Learned estimates of DFT results for materials that may not exist (not simulated directly).

When Na6Be8O11 in P-1 is calculated with ML-r2SCAN meta-GGA, the shear modulus is 41.0 GPa.